Estimated by a model fitted to DFT

ML-HSE06 gives the H(i)–Cu(i) complex in Si (remark: shallow levels aren't counted) an E(2+/0) - E_VBM of 0.04 eV.
surrogate HSE06 predicts that the Ca(Zr)–Ag(Zr) complex in monoclinic ZrO2 [P2_1/c] (remark: shallow levels aren't counted) has an E(0/1-) - E_VBM of 0.86 eV.
ML-HSE06 predicts that Al on Si's site next to interstitial Mn in 4H-SiC [P63mc] (remark: shallow levels aren't counted) has an E(2+/1+) - E_VBM of 0.67 eV.
surrogate HSE06 predicts that the Nb(Al)–Hf(La) complex in rhombohedral LaAlO3 [R-3c] (remark: shallow levels aren't counted) has an E(0/1-) - E_VBM of 5.2 eV.
ML-predicted HSE06 predicts that As on Hf's site next to Ta on Hf's site in monoclinic HfO2 [P21/c] (remark: shallow levels aren't counted) has an E(0/2-) - E_VBM of 4.6 eV.
surrogate HSE06 gives the Ta(Ga)–Nb(Ga) complex in beta-Ga2O3 (remark: shallow levels aren't counted) an E(3+/2+) - E_VBM of 2.72 eV.
ML-estimated HSE06 predicts that F on N's site next to interstitial Be in wurtzite GaN [P63mc] (remark: shallow levels aren't counted) has an E(2+/0) - E_VBM of 2.94 eV.
ML-estimated HSE06 gives the Re(Si)–Al(Si) complex in low quartz (SiO2) (remark: shallow levels aren't counted) an E(1+/0) - E_VBM of 2.62 eV.
ML-predicted HSE06 predicts that the Mn(i)–Hf(In) complex in cubic In2O3 (remark: shallow levels aren't counted) has an E(3+/2+) - E_VBM of 1.55 eV.
estimated HSE06 predicts that the Ti(B)–Sr(B) complex in h-BN [P6_3/mmc] (remark: shallow levels aren't counted) has an E(0/1-) - E_VBM of 3.85 eV.
estimated HSE06 gives the Va(Sn)–C(O) complex in rutile SnO2 (remark: shallow levels aren't counted) an E(3+/2+) - E_VBM of 1.38 eV.
ML-predicted HSE06 predicts that the Mg(Ge)–Fe(Ge) complex in α-quartz GeO2 (remark: shallow levels aren't counted) has an E(1-/2-) - E_VBM of 3.25 eV.
estimated HSE06 predicts that the Li(Mg)–Cd(Mg) complex in MgO (remark: shallow levels aren't counted) has an E(1+/0) - E_VBM of 0.4 eV.
ML-HSE06 predicts that Fe on Al's site next to interstitial H in alpha-Al2O3 [R-3c] (remark: shallow levels aren't counted) has an E(0/2-) - E_VBM of 5.92 eV.
ML-estimated HSE06 gives Sc on B's site next to Se on As's site in cubic BAs [F-43m] (remark: shallow levels aren't counted) an E(1+/1-) - E_VBM of 1.72 eV.
surrogate HSE06 predicts that the Li(i)–Ti(Zn) complex in ZnTe (remark: shallow levels aren't counted) has an E(1+/0) - E_VBM of 1.79 eV.
ML-estimated HSE06 predicts that the Cu(i)–Sb(Si) complex in zinc blende SiGe (modeled as an ordered alloy) (remark: shallow levels aren't counted) has an E(2+/0) - E_VBM of 0.62 eV.
ML-HSE06 predicts that Al on Hf's site next to interstitial Hf in HfZrO4 [Pc] (an ordered alloy) (remark: shallow levels aren't counted) has an E(3+/1+) - E_VBM of 4.08 eV.
ML-estimated HSE06 gives Se on C's site next to interstitial C in C [Fd-3m] (remark: shallow levels aren't counted) an E(2+/1+) - E_VBM of 0.54 eV.
ML-estimated HSE06 gives Sb on Hf's site next to Sn on Hf's site in HfSiO4 [I41/amd] (remark: shallow levels aren't counted) an E(1+/1-) - E_VBM of 4.21 eV.
estimated HSE06 gives the H(i)–Li(Si) complex in β-Si3N4 (remark: shallow levels aren't counted) an E(1+/0) - E_VBM of 0.24 eV.
ML-HSE06 predicts that the Te(O)–Mo(Y) complex in C-type Y2O3 (remark: shallow levels aren't counted) has an E(5+/3+) - E_VBM of 0.74 eV.
estimated HSE06 gives the N(i)–In(Sc) complex in cubic Sc2O3 [Ia-3] (remark: shallow levels aren't counted) an E(1-/2-) - E_VBM of 4.19 eV.
surrogate HSE06 predicts that the Nb(In)–C(In) complex in InP (remark: shallow levels aren't counted) has an E(3+/2+) - E_VBM of 0.5 eV.
surrogate HSE06 gives the Va(Al)–Va(Al) complex in AlN (remark: shallow levels aren't counted) an E(2-/3-) - E_VBM of 3.07 eV.
estimated HSE06 predicts that the Cu(i)–Ag(La) complex in hexagonal La2O3 (remark: shallow levels aren't counted) has an E(2+/1+) - E_VBM of 0.73 eV.
estimated HSE06 gives the Lu(Ce)–La(Ce) complex in fluorite CeO2 (remark: shallow levels aren't counted) an E(0/2-) - E_VBM of 1.02 eV.
ML-HSE06 predicts that Cl on Ge's site next to interstitial O in diamond-cubic Ge [Fd-3m] (remark: shallow levels aren't counted) has an E(0/1-) - E_VBM of 0.73 eV.
surrogate HSE06 predicts that C on O's site next to Ge on Ti's site in rutile TiO2 [P42/mnm] (remark: shallow levels aren't counted) has an E(2+/2-) - E_VBM of 2.64 eV.
ML-predicted HSE06 predicts that the Fe(i)–Fe(Cu) complex in cuprite Cu2O (remark: shallow levels aren't counted) has an E(2+/1+) - E_VBM of 0.47 eV.
estimated HSE06 gives the Li(i)–Cu(i) complex in GaP (remark: shallow levels aren't counted) an E(2+/0) - E_VBM of 1.47 eV.
ML-HSE06 gives Al on Ga's site next to B on In's site in InGaZnO4 [P2/m] (an ordered alloy) (remark: shallow levels aren't counted) an E(1+/0) - E_VBM of 0.35 eV.